Surrogate-model predictions

According to estimated HSE06, an I–Cl defect pair (I$_\text{N}$–Cl$_\text{N}$) in wurtzite gallium(III) nitride has a binding energy ((Cl$_\text{N}$-I$_\text{N}$)$^{0}$ from Cl$_\text{N}^{0}$ + I$_\text{N}^{0}$, energy cost of separating the pair) of 0.14 eV. According to surrogate HSE06, a Ta–C defect pair (Ta$_\text{B}$–C$_\text{N}$) in c-boron nitride has a binding energy (E$_{F}$ at midgap, energy cost of separating the pair) of 2.15 eV. At the ML-estimated HSE06 level, a Cl–Mg defect pair (Cl$_\text{i}$–Mg$_\text{Zr}$) in baddeleyite (zirconium oxide) shows a binding energy ((Mg$_\text{Zr}$-Cl$_\text{i}$)$^{+}$ from Mg$_\text{Zr}^{0}$ + Cl$_\text{i}^{+}$, energy cost of separating the pair) of 1.28 eV. At the ML-predicted HSE06 level, a La–Ba defect pair (La$_\text{Hf}$–Ba$_\text{Hf}$) in m-hafnium dioxide shows a binding energy ((Ba$_\text{Hf}$-La$_\text{Hf}$)$^{-}$ from Ba$_\text{Hf}^{0}$ + La$_\text{Hf}^{-}$, energy cost of separating the pair) of 0.5 eV. According to ML-predicted HSE06, an O–Ca defect pair (O$_\text{i}$–Ca$_\text{Ga}$) in IGZO (InGaZnO$_{4}$) (P2/m, monoclinic) (modeled as an ordered alloy) has a binding energy (E$_{F}$ at the CBM, energy cost of separating the pair) of -0.13 eV. At the ML-predicted HSE06 level, Ta on Hf's site next to interstitial Fe in HfZrO4 (Pc) (an ordered alloy) shows a binding energy ((Ta$_\text{Hf}$-Fe$_\text{i}$)$^{3+}$ from Ta$_\text{Hf}^{+}$ + Fe$_\text{i}^{2+}$, energy cost of separating the pair) of -0.09 eV. According to ML-HSE06, As on Al's site next to Zn on Al's site in wurtzite AlN (P63mc) has a binding energy ((As$_\text{Al}$-Zn$_\text{Al}$)$^{-}$ from As$_\text{Al}^{0}$ + Zn$_\text{Al}^{-}$, energy cost of separating the pair) of 0.18 eV. According to ML-HSE06, a Si–Ga defect pair (Si$_\text{C}$–Ga$_\text{C}$) in 4H-silicon carbide (P6$_{3}$mc, hexagonal) has a binding energy (E$_{F}$ at midgap, energy cost of separating the pair) of -0.06 eV. According to estimated HSE06, a Be–Ba defect pair (Be$_\text{Ga}$–Ba$_\text{Ga}$) in beta-gallia has a binding energy (neutral defects, energy cost of separating the pair) of 1.44 eV. According to ML-predicted HSE06, a vacancy–Al defect pair (Vac$_\text{Si}$–Al$_\text{Si}$) in α-quartz silicon dioxide (P3$_{2}$21, trigonal) has a binding energy ((Al$_\text{Si}$-Vac$_\text{Si}$)$^{+}$ from Al$_\text{Si}^{+}$ + Vac$_\text{Si}^{0}$, energy cost of separating the pair) of 2.44 eV. According to ML-estimated HSE06, a Si–Li defect pair (Si$_\text{Al}$–Li$_\text{Al}$) in corundum (aluminium oxide) has a binding energy (E$_{F}$ at midgap, energy cost of separating the pair) of 1.14 eV. According to surrogate HSE06, a Cu–Cl defect pair (Cu$_\text{i}$–Cl$_\text{N}$) in disilicon dinitride oxide (Si$_{2}$N$_{2}$O) (Cmc2$_{1}$, orthorhombic) has a binding energy ((Cl$_\text{N}$-Cu$_\text{i}$)$^{-}$ from Cl$_\text{N}^{0}$ + Cu$_\text{i}^{-}$, energy cost of separating the pair) of 1.2 eV. At the ML-HSE06 level, a Te–B defect pair (Te$_\text{C}$–B$_\text{C}$) in carbon (C) (Fd$\bar{3}$m, cubic) shows a binding energy ((B$_\text{C}$-Te$_\text{C}$)$^{0}$ from B$_\text{C}^{-}$ + Te$_\text{C}^{+}$, energy cost of separating the pair) of 1.77 eV. At the ML-predicted HSE06 level, a Cr–vacancy defect pair (Cr$_\text{i}$–Vac$_\text{W}$) in 2H-tungsten diselenide (P6$_{3}$/mmc, hexagonal) shows a binding energy ((Vac$_\text{W}$-Cr$_\text{i}$)$^{0}$ from Vac$_\text{W}^{-}$ + Cr$_\text{i}^{+}$, energy cost of separating the pair) of 2.62 eV. According to ML-estimated HSE06, a Be–F defect pair (Be$_\text{i}$–F$_\text{Se}$) in zinc-blende ZnSe (F$\bar{4}$3m, cubic) has a binding energy (neutral defects, energy cost of separating the pair) of 1.46 eV. At the estimated HSE06 level, a Mn–H defect pair (Mn$_\text{i}$–H$_\text{i}$) in beta-silicon nitride (P6$_{3}$/m, hexagonal) shows a binding energy ((H$_\text{i}$-Mn$_\text{i}$)$^{2-}$ from H$_\text{i}^{-}$ + Mn$_\text{i}^{-}$, energy cost of separating the pair) of 0.05 eV.